an ML model of a dielectric-dependent hybrid+SOC predicts that BiAl0.5Sc0.5O3/CaSnO3 on BiAl0.5Sc0.5O3(001) (remark: this method failed a lab check) has a ΔE_c (second layer relative to the first layer) of 0.14 eV. an ML model of a dielectric-dependent hybrid+SOC gives a β-(AlxGa1−x)2O3 (x = 0.75)/β-Al0.25In0.25Ga1.5O3 heterostructure grown on β-Ga2O3(001) (remark: this method failed a lab check) a ΔE_c (second layer relative to the first layer) of -1.26 eV. an ML model of a dielectric-dependent hybrid+SOC gives a SrHfO3/KxAg1−xTaO3 (x = 0.5) heterostructure grown on BiInO3(001) (remark: this method failed a lab check) a ΔE_c (second layer relative to the first layer) of -2.29 eV. an ML model of a dielectric-dependent hybrid+SOC predicts that a β-Ga2O3/β-(AlxGa1−x)2O3 (x = 0.125) heterostructure grown on β-Al1.25Ga0.75O3(001) (remark: this method failed a lab check) has a ΔE_c (second layer relative to the first layer) of 0.22 eV.